Neural-network predictions for possibly hypothetical materials.

compound  symmetry  system  theory  remark  result
CoSi(110) on top of CaGeN2(001)  -  -  ML-r2SCAN+rVV10  this method failed a lab check  work of separation (WoS) 2.6 J/m^2
Na3HfF7  Cm  F vacancy  ML-r2SCAN with HSE06 band edges  further charges may be stable  transition level ε(+/0) measured from the VBM 7.2 eV
ScAsO4(110) slab  I41/amd, tetragonal  from the bulk band edges  ML-HSE06  -  E_vac − E_VBM 9.4 eV
amorphous ZrO2 covered by In3Al  -  -  ML-r2SCAN  a learned potential made the glass  unrelaxed work of separation 1.0 J/m^2
LiZr6Cr2As3S8  I4mm  -  ML-r2SCAN  -  ΔHf -1.5 eV/atom
Cs4Rb3KH8  R-3m, rhombohedral  -  ML-r2SCAN+rVV10  -  predicted bandgap 2.7 eV
interface of β-(AlxGa1−x)2O3 (x = 0.375) with β-(InxGa1−x)2O3 (x = 0.125) on β-Al0.75In0.5Ga0.75O3(010)  -  -  an ML model of a dielectric-dependent hybrid+SOC  this method failed a lab check  valence band lineup (β-Al0.75Ga1.25O3 measured from β-In0.25Ga1.75O3) 0.1 eV
two-layer BiBr(OH)2  -  -  ML-r2SCAN+rVV10  this method failed a lab check  reversible work of separation per unit interface area 0.57 J/m^2
NbNiGe(210) slab  Pnma, orthorhombic  -  ML-RPBE  -  RPBE adsorption energy of O -1.0 eV
Ti0.35La0.15Se0.5 glass  -  -  ML-r2SCAN with HSE06's shift  a learned potential made the glass; this method failed a lab check  predicted Tauc gap 2.4 eV
Sc6Si10O29  C2  -  ML-r2SCAN  -  compression modulus 143 GPa
Gd4SnO7  Pmm2, orthorhombic  -  ML-PBEsol  -  predicted bandgap 1.3 eV